Machine-learning estimates for real and hypothetical materials (not calculations):

According to ML-r2SCAN, BeCoRh2 (#123) has a Poisson's coefficient ν of 0.30.